Machine-learning estimates, not calculations

| compound | symmetry | case | method | remark | result |
|---|---|---|---|---|---|
| hexagonal La2O3 | P-3m1 | F on O's site next to Sr on La's site | ML-DFT-HSE06 | - | Eb (F_{O}• + Sr_{La}′ → (F_{O}–Sr_{La})×, positive if bound) 0.27 eV |
| romarchite (SnO) | - | Ba–Sc complex (Ba_{Sn}–Sc_{Sn}) | ML-estimated DFT-HSE06 | - | Eb (Ba_{Sn}× + Sc_{Sn}′ → (Ba_{Sn}–Sc_{Sn})′, positive if bound) 0.05 eV |
| Si | Fd-3m | I migration by the interstitial mechanism, diamond-cubic, charge +3 | ML-predicted DFT-HSE06 | - | migration barrier 2.05 eV |
| alpha-Al2O3 | - | Cu–H complex (Cu_{i}–H_{i}) | ML-DFT-HSE06 | shallow levels aren't counted | (3+/4+) transition level above the valence band 0.38 eV |
| zincblende Si0.5Ge0.5 | - | B–P complex (B_{Ge}–P_{Ge}), ordered alloy structure | estimated DFT-HSE06 | - | Eb (n-type limit, EF = Ec, positive if bound) 0.2 eV |
| monoclinic HfO2 | P21/c | Be on Hf's site next to Nb on Hf's site | estimated DFT-HSE06 | - | Eb (Be_{Hf}′′ + Nb_{Hf}• → (Be_{Hf}–Nb_{Hf})′, positive if bound) 0.78 eV |
| hexagonal BN | - | In–Cr complex (In_{B}–Cr_{i}) | estimated DFT-HSE06 | - | Eb (EF = Ev + Eg/2, positive if bound) 0.98 eV |
| rhombohedral perovskite LaAlO3 | - | In–Li complex (In_{Al}–Li_{La}) | estimated DFT-HSE06 | - | Eb (In_{Al}× + Li_{La}′′ → (In_{Al}–Li_{La})′′, positive if bound) 0.26 eV |
| α-quartz GeO2 | P3121 | C on Ge's site next to Mg on Ge's site | ML-predicted DFT-HSE06 | shallow levels aren't counted | (0/+) donor level above the valence band 1.03 eV |
| α-quartz SiO2 | P3_221, no. 154 | As–Ge complex (As_{O}–Ge_{Si}) | estimated DFT-HSE06 | shallow levels aren't counted | (0/+) donor level above the valence band 2.7 eV |
| diamond-cubic Ge | Fd-3m | B on Ge's site next to Br on Ge's site | surrogate DFT-HSE06 | - | Eb (EF = Ev + Eg/2, positive if bound) 0.5 eV |
| monoclinic ZrO2 | P2_1/c, no. 14 | H–N complex (H_{i}–N_{i}) | ML-DFT-HSE06 | shallow levels aren't counted | (3−/−) transition level above the valence band 4.64 eV |
| zincblende AlAs | F-43m, no. 216 | Nb–Se complex (Nb_{Al}–Se_{As}) | ML-estimated DFT-HSE06 | - | Eb (p-type limit, EF = Ev, positive if bound) -0.88 eV |
| diamond (C) | - | In–N complex (In_{C}–N_{C}) | surrogate DFT-HSE06 | shallow levels aren't counted | (2−/−) double acceptor level above the valence band 5.04 eV |
| β-Ga2O3 | C2/m | Re on Ga's site next to interstitial Ga | surrogate DFT-HSE06 | shallow levels aren't counted | (3+/4+) transition level above the valence band 1.98 eV |
| garnet Y3Al5O12 | - | Ru hopping between interstitial positions, q=+2 | surrogate DFT-HSE06 | - | migration barrier 1.49 eV |